# Properties predicted by machine learning for known or invented materials (not simulated directly)

| Crystal | Space group | Theory | Estimated lowest direct bandgap [eV] |
|---|---|---|---|
| Ge8H5Pb8Br5F2 | P-1 | ML-DFT-HSE06 | 1.54 |